Task: estimate the ML-r²SCAN result for Pd2CoNi9 in P4/mmm, tetragonal.
Answer: density 9.8 g/cm³

Task: estimate the ML-r²SCAN result for SnGe6As9Se4 in Amm2, orthorhombic.
Answer: density 5.01 g/cm³

Q: What does ML-r²SCAN+rVV10 give for NaNpTe2 in R-3m, rhombohedral?
A: The density is 6.51 g/cm³.

Task: estimate the ML-r²SCAN+rVV10 result for C8H4O2N2 in C2/c, monoclinic.
Answer: density 1.66 g/cm³

Task: estimate the ML-r²SCAN result for MoCo20Zn2B6 in Fm-3m, cubic.
Answer: density 8.60 g/cm³

Q: What does ML-r²SCAN+rVV10 give for AgCu3Al4Te8 in P1, triclinic?
A: The density is 5.32 g/cm³.

Task: estimate the ML-r²SCANh result for melilite-type Y2Be2SiO7.
Answer: density 4.41 g/cm³

Q: What does ML-r²SCANh give for Co4Si3O12 in I-42d, tetragonal?
A: The density is 4.73 g/cm³.

Task: estimate the ML-r²SCAN result for KCu2Sb in C2/m, monoclinic.
Answer: density 4.84 g/cm³

Task: estimate the ML-r²SCAN result for Ni3Cu2Si2 in R-3m, rhombohedral.
Answer: density 7.54 g/cm³

Task: estimate the ML-r²SCAN result for Au4Zn5Mn in C2/m, monoclinic.
Answer: density 12.4 g/cm³

Task: estimate the ML-r²SCAN result for Gd3Mg2In10Rh3 in P-42m, tetragonal.
Answer: density 8.03 g/cm³